| Compound | Theory | Remark | Result |
|---|---|---|---|
| Ge0.82Sr0.18O1.463N0.238 glass | ML-DFT-HSE06 | a learned potential made the glass | estimated band gap including tail states 3.8 eV |
| amorphous Si81Sc19 oxynitride with 23% N | ML-DFT-r2SCAN | a learned potential made the glass | estimated band gap including tail states 3.4 eV |
| Ge22Sb7Si11Se41Te19 glass | ML-r2SCAN+D3 | a learned potential made the glass | estimated band gap excluding tail states 1.5 eV |
| Ge37Te51Se12 glass | ML-r2SCAN+D3 | a learned potential made the glass | estimated band gap excluding tail states 1.0 eV |
| amorphous As34Si66 | ML-DFT-HSE06 | a learned potential made the glass | estimated band gap excluding tail states 2.0 eV |
| Si0.92Y0.08O1.474N0.324 glass | ML-DFT-r2SCAN | a learned potential made the glass | estimated band gap including tail states 3.8 eV |
| 38.9Ta2O5-61.1SiO2 glass (mol%) | ML-DFT-HSE06 | a learned potential made the glass | estimated band gap including tail states 5.0 eV |
| amorphous Ta54Mn26La20 oxide | ML-DFT-r2SCAN | a learned potential made the glass | estimated band gap including tail states 3.0 eV |